Machine-learning estimates for known or invented materials:

Zn$_2$Al$_5$La in Immm | ML-r2SCAN | plasma energy ħω_p: 5.00 eV
InPt$_6$Cr in P4/mmm | ML-r2SCAN | plasma energy ħω_p: 4.22 eV